# Output of a DFT surrogate for materials that may not exist

With ML-r²SCAN+rVV10, we obtain for CsLiMgS2 in I-4m2 a hole effective mass mp* of 1.87 m0.
With ML-HSE06 with spin-orbit coupling where it matters, averaged at 300 K, over all directions, we obtain for YCa4AsS4 in Immm a HSE06 mean hole effective mass mh* of 0.48 m0.
Calculations on YBaKS3 in Cmcm with ML-r²SCAN yield a hole effective mass mp* of 1.27 m0.
Calculations on InNaTe2S2 in P3m1 with ML-r²SCAN yield a hole effective mass mp* of 0.89 m0.
With an ML model of a calculation of effective masses (r²SCAN on HSE06+D3's structure, without spin-orbit coupling), we obtain for Sr2Te5 in C2/m an avg. mh* of 0.305 m0.
Calculations on Be5Sb4Mo6O20 in I212121 with ML-r²SCAN+U yield a hole effective mass mp* of 4.9 m0.
With ML-r²SCAN+U, we obtain for Li8GeO3N2 in C2 a hole effective mass mp* of 3.6 m0.
With ML-r²SCAN+U, we obtain for Cr4Cu8Ge7O24 in P2/m a hole effective mass mp* of 8.8 m0.
With ML-r²SCAN+rVV10, we obtain for C15H12Br6Cs3Zn in P-1 a hole effective mass mp* of 5.7 m0.
With ML-r²SCAN+U, we obtain for Sr4Mn3O10 in I4/mmm a hole effective mass mp* of 2.44 m0.
With ML-r²SCAN+rVV10, we obtain for SbRhSeF6 in P3m1 a hole effective mass mp* of 8.6 m0.
With ML-r²SCAN, we obtain for ScNiC2O6 in C2/c a hole effective mass mp* of 7.2 m0.
Calculations on CaMnTeO6 in P312 with ML-r²SCAN+U yield a hole effective mass mp* of 7.5 m0.
With ML-r²SCAN+U, we obtain for BGe3P6Te2O24 in P1 a hole effective mass mp* of 14.2 m0.
Calculations on Cd3K2Cl8 in C2/m with ML-r²SCAN+rVV10 yield a hole effective mass mp* of 6.6 m0.
With ML-r²SCAN+rVV10, we obtain for C11H10N2O in Cc a hole effective mass mp* of 8.7 m0.